Estimates, from a fitted model

# ML-estimated thermal conductivity [W m⁻¹ K⁻¹]; ML-estimated formation energy [eV atom⁻¹]
Bi3AlTl2 is 6.6, -0.05
SiSeTe is 2.9, -0.36
I4/mcm NaTlI2 is 0.36, -1.00
Sc0.7Y0.3N is 10, -2.08
NiMgP is 16, -0.69
NiLi2F4 is 3.6, -2.80
Si2SeO3 is 5.8, -2.48
CrErP3 is 5.0, -0.85
VAg3Se0.2S3.8 is 0.61, -0.42
RbSn2Cl5 is 0.57, -1.41
Bi6AlCs9F30 is 0.52, -2.78
ZrCu3.74Ag1.26 is 17, -0.14
I4/mmm ZnCu2S2 is 1.2, -0.52
CsAgWBr8 is 0.36, -0.87
Fm-3m TaSm3O7 is 1.2, -3.67
Y0.99Nd0.01VO4 is 9, -3.20